Surrogate-model predictions

| Compound | Case | Theory | Remark | Result |
|---|---|---|---|---|
| m-ZrO2 | Mn_Zr substitutional defect and the N-on-O substitution on neighbouring sites | ML-predicted HSE06 | shallow levels aren't counted | distance of the +2/0 level below the conduction band 3.01 eV |
| wurtzite AlN | nearest-neighbor pair of an Al interstitial and Mn in place of one Al atom | estimated HSE06 | - | binding energy (positive if they attract) (Mn_Al(-1) + Al_i(+2) → Mn_Al–Al_i(+1)) 2.68 eV |